Surrogate-model predictions

{"compound": "wurtzite AlN", "space_group": "P63mc", "system": "nearest-neighbor pair of Mn replacing an Al atom and substitutional Ge on the Al sublattice", "method": "ML-HSE06", "remark": "shallow levels aren't counted", "transition level below conduction band (+1/0) [eV]": 3.85}
{"compound": "monoclinic HfO2", "space_group": "P21/c", "system": "Lu atom occupying a Hf site paired with an extra, interstitial Hf atom", "method": "ML-HSE06", "remark": "shallow levels aren't counted", "transition level below conduction band (+1/0) [eV]": 0.97}
{"compound": "HfZrO4", "space_group": "Pc", "system": "first-neighbour pair formed by a single Ta atom replacing Hf and one S atom in place of a host O atom, an ordered alloy", "method": "ML-HSE06", "remark": "shallow levels aren't counted", "+5/+3 transition level relative to the CBM (downward) [eV]": 4.18}
{"compound": "periclase (MgO)", "system": "single H interstitial and the Ni_i defect on neighbouring sites", "method": "estimated HSE06", "remark": "shallow levels aren't counted", "+2/+1 thermodynamic level below the CBM [eV]": 3.41}
{"compound": "β-Ga2O3", "system": "complex of a Co interstitial and an extra, interstitial O atom", "method": "ML-estimated HSE06", "remark": "shallow levels aren't counted", "0/-1 level below the conduction band minimum [eV]": 0.85}
{"compound": "bulk 2H-MoS2", "system": "Sn on Mo's site next to Ti on Mo's site", "method": "ML-predicted HSE06", "remark": "shallow levels aren't counted", "0/-1 thermodynamic level below the CBM [eV]": 1.37}
{"compound": "low quartz (SiO2)", "system": "Na_i defect and the P-on-Si substitution on neighbouring sites", "method": "ML-predicted HSE06", "remark": "shallow levels aren't counted", "depth of the 0/-2 level below the CBM [eV]": 0.28}
{"compound": "romarchite (SnO)", "system": "Al substituting for Sn next to the Mn_Sn substitutional defect", "method": "ML-predicted HSE06", "remark": "shallow levels aren't counted", "ε(0/-1) measured down from the conduction band edge [eV]": 0.05}
{"compound": "SiGe, ordered as zinc blende (the real alloy is random)", "system": "carbon atom occupying a silicon site next to a Na_i interstitial", "method": "estimated HSE06", "remark": "shallow levels aren't counted", "charge transition level (+1/-1) below the conduction band minimum [eV]": 0.05}
{"compound": "wurtzite GaN", "system": "Na occupying one Ga site immediately neighbouring the F interstitial", "method": "estimated HSE06", "remark": "shallow levels aren't counted", "+1/0 level below the conduction band minimum [eV]": 2.79}
{"compound": "zinc-blende GaAs", "system": "substitutional Na on the Ga site next to one Zr atom in place of a host Ga atom", "method": "ML-predicted HSE06", "remark": "shallow levels aren't counted", "0/-1 thermodynamic level below the CBM [eV]": 1.28}